ML-r2SCAN meta-GGA predicts that WPd6Rh (P4/mmm) has a net magnetization of 0.001 Bohr magnetons per atom.
ML-r2SCAN+rVV10 gives Rh2Sb (I41/amd) a net magnetization of 0.000 Bohr magnetons per atom.
ML-r2SCAN+rVV10 predicts that Ra7OTe6 (R-3) has a net magnetization of 0.000 Bohr magnetons per atom.
ML-r2SCAN meta-GGA predicts that ZrCuGe (Pnma) has a net magnetization of 0.000 Bohr magnetons per atom.